Values estimated by a neural network for known or invented materials (not simulated directly).

With ML-r2SCAN+rVV10, we obtain for the neutral vanadium vacancy in SnV<sub>2</sub>S<sub>2</sub> [P-3m1] (V-rich) a formation enthalpy of 1.8 eV.
With ML-r2SCAN meta-GGA, we obtain for the neutral N vacancy in Sn<sub>3</sub>Y<sub>2</sub>N<sub>6</sub> [Ibam] (N-rich) a formation enthalpy of 0.8 eV.
With ML-r2SCAN meta-GGA, we obtain for a neutral S vacancy in Sc4As2S3 [P-3m1] (S-rich) a formation enthalpy of 3.8 eV.
With ML-r2SCAN meta-GGA, we obtain for the neutral Al vacancy in AlInZn<sub>4</sub>O<sub>7</sub> [P6<sub>3</sub>/mmc] (Al-rich) a formation enthalpy of 12.0 eV.